Estimates, from a fitted model

For each compound: ML-estimated formation energy [eV/atom]; ML-estimated thermal conductivity [W m⁻¹ K⁻¹]
Ti3P4: -1.08, 7.6
niobium tetrafluoride (NbF4) (I4_1/amd, #141): -3.07, 5.7
arsane (AsH3): 0.13, 5.4
Bi8.55Gd0.45Se6O7.5: -1.01, 0.87
AuRu: 0.27, 44.0
FeSiS3: -0.76, 2.99
DyPSe4: -0.98, 1.68
Ce0.93Eu0.07O1.925: -3.79, 8.2
AlAs2 (Pa-3, #205): -0.36, 6.1
Sr3Se4O11: -1.96, 1.92
iron trihydride (FeH3): 0.08, 17.3
PrTeCl: -2.12, 1.33
Mn3S: -0.42, 3.81
H6MoO7Sr: -1.61, 1.57
HfMo7: -0.07, 81
Tl(AgTe)2: -0.16, 4.89